Surrogate-model predictions for real and hypothetical materials (not simulated directly).

| Crystal | Symmetry | Case | Functional | Remark | Result |
|---|---|---|---|---|---|
| orthorhombic titanium diphosphide | Pnma | neutral point defect V_Ti, Ti-rich | ML-DFT-r2SCAN | - | defect formation energy 4.1 eV |
| amorphous As53Ga8S39 | - | - | ML-r2SCAN+D3 | a learned potential made the glass | formation energy per atom (ΔEf) -0.1 eV/atom |
| monoclinic Ba2Mg3F10 (11-1) | C2/m | - | ML-DFT-r2SCAN | - | surface energy 0.7 J m-2 |
| ZnxHg1−xSe (x = 0.5)/Zn0.3125Cd0.125Hg0.5625S0.375Se0.625 heterojunction, coherently strained to (110)-oriented InP | - | - | ML-HSE06 + spin-orbit coupling | this method failed a lab check | VBO (first layer relative to the second layer) 0.1 eV |
| monoclinic Mn9Fe4O24 | Cm | O diffusing interstitially, ion charge: -2, path: the easiest | ML-r2SCAN+U on a learned potential's paths | - | migration barrier 1.1 eV |
| tetragonal Li3Mn4CuP4 (001) | P-42m | - | ML-BEEF-vdW, on RPBE's structures | - | E_ads(O) from BEEF-vdW 0.0 eV |
| PtSn2/ZnO(000-1) | - | - | ML-r2SCAN with HSE06 band edges | this method failed a lab check | n-type Schottky barrier height 0.4 eV |
| largely disordered IrPb on amorphous HfO2 | - | - | ML-DFT-r2SCAN | a learned potential made the glass | unrelaxed W_sep 0.6 J m-2 |
| monolayer h-BN on AuIn2(111) | - | - | ML-r2SCAN+rVV10 | - | unrelaxed work of adhesion 0.3 J m-2 |
| tungsten | - | Ru as a dilute alloying solute | ML-DFT-r2SCAN | - | ΔH_sol (elemental solute reference) 0.9 eV |
| orthorhombic Mo3Rh5 (100) | Amm2 | - | ML-DFT-r2SCAN | - | meta-GGA (r2SCAN) adsorption energy for *O -1.3 eV |
| triclinic BiTaO5 | P-1 | - | ML-DFT-r2SCAN | - | hole eff. mass 3.1 m0 |
| trigonal BaMgO2 | P3_121 | - | ML-DFT-r2SCAN | - | electron band mass 0.5 m0 |
| MgSc2S4(100)/ScF3(110) heterojunction, lattice match 2 | - | - | ML-r2SCAN+rVV10 with HSE06 band edges | - | VBO (film relative to the substrate) 4.7 eV |
| monoclinic K2CaPb2S4 | C2/m | - | ML-DFT-HSE06 | - | estimated energy band gap 1.9 eV |
| Ru(10-10)/1L-BiOBr contact | - | - | ML-r2SCAN+rVV10 | - | unrelaxed work of adhesion 0.7 J m-2 |